Surrogate-model predictions

TiO2(110) (P4_2/mnm) with an Ir(100) overlayer | ML-estimated r2SCAN+rVV10 (remark: this method failed a lab check: work of separation) | separation work 1.27 J m⁻²
Ni3P(110) with a CuAu3(100) overlayer | ML-estimated r2SCAN+rVV10 | separation work 2.61 J m⁻²
TiN(001) on NaTaO3(120) (orthorhombic perovskite structure) | ML-estimated r2SCAN+rVV10 (remark: this method failed a lab check: a work of adhesion's change between two substrates) | ideal work of separation (W_sep) 0.86 J m⁻²
Fm-3m TaC(100) on R-3m B6P(10-11) | ML-estimated r2SCAN+rVV10 (remark: this method failed a lab check: work of separation) | separation work 2.04 J m⁻²
SnO2(110) with a Nb3Ge(100) overlayer | ML-estimated r2SCAN+rVV10 (remark: this method failed a lab check: work of separation) | separation work 2.78 J m⁻²
LaSn3(100) with an Ir2P(100) overlayer | ML-estimated r2SCAN+rVV10 | separation work 3.59 J m⁻²
La(001) on Ti2N(111) (anti-rutile structure) | ML-estimated r2SCAN+rVV10 (remark: this method has passed no lab check, and failed one on pairs that react) | ideal work of separation (W_sep) 2.05 J m⁻²
Bi(0001) on SrO(001) (rock salt structure) | ML-estimated r2SCAN+rVV10 (remark: this method failed a lab check: a work of adhesion's change between two substrates) | ideal work of separation (W_sep) 0.39 J m⁻²
P63/mmc Mg(0001) on Fd-3m YNi2(111) | ML-estimated r2SCAN+rVV10 | separation work 2.22 J m⁻²
AgScSe2(10-14) with an InTe(111) overlayer | ML-estimated r2SCAN+rVV10 (remark: this method failed a lab check: work of separation) | separation work 0.76 J m⁻²
I4/mcm CoSn2(100) on R-3m Ti5Al2C3(0001) | ML-estimated r2SCAN+rVV10 | separation work 3.05 J m⁻²
HfTe3(001) with a CuAu3(110) overlayer | ML-estimated r2SCAN+rVV10 | separation work 1.29 J m⁻²
CdAs2(100) with a TbMg(111) overlayer | ML-estimated r2SCAN+rVV10 (remark: this method failed a lab check: work of separation) | separation work 2.55 J m⁻²
TiO2(112) (I4_1/amd) with a Ni3B(010) overlayer | ML-estimated r2SCAN+rVV10 (remark: this method failed a lab check: work of separation) | separation work 1.35 J m⁻²
Fm-3m CaF2(111) on Cmcm BaCu4S3(010) | ML-estimated r2SCAN+rVV10 | separation work 0.4 J m⁻²
PdCoO2(01-15) with a TaC(100) overlayer | ML-estimated r2SCAN+rVV10 | separation work 2.19 J m⁻²